# Values estimated by a neural network for real and hypothetical materials (not calculations)

BaNiO₃(101̄0) deposited on TaN(101̄0) (P6̄m2) by ML-r2SCAN+rVV10 (remark: this method failed a lab check) → W$_{sep}$ 0.79 J/m2
Ag2OsBr8Cl5 [P1] by ML-r2SCAN+rVV10 → hole effective mass m$_{h}$* 2.99 m0
Mg$_{6}$Ge$_{2}$Si [Immm], 300 K by ML-DFT (r2SCAN) → κ$_{L}$ (isotopically pure) 7.3 W/(m K)
MnPd (101) (P4/mmm) contact to Ba$_{2}$Bi$_{2}$O$_{5}$ (100) (P2$_{1}$/c) by ML-r2SCAN+rVV10 with HSE06 band edges (remark: this method failed a lab check) → n-type barrier height 0.73 eV
(-111)-oriented Sr$_{2}$ZrTi$_{2}$O$_{8}$ surface [P1], from the bulk band edges by ML-hybrid DFT (HSE06) → E$_{vac}$ − E$_{VBM}$ 7.19 eV
BaSb$_{2}$ [Pnma] by ML-hybrid DFT (HSE06) → estimated E$_{gap}$ 0.00 eV
(10-10)-oriented Zr$_{6}$InSn surface [P-6m2] by an ML model of the study of adsorption in HSE06+D4 (starting from r2SCAN's structures) → adsorption energy ΔE_H calculated with HSE06+D4 -1.27 eV
amorphous germanium-silicon-arsenic-tellurium-selenium (10 at.% Ge, 10 at.% Si, 52 at.% As, 6 at.% Te and 22 at.% Se) by ML-r2SCAN+D3 (remark: a learned potential made the glass) → ΔE$_{f}$ -0.01 eV per atom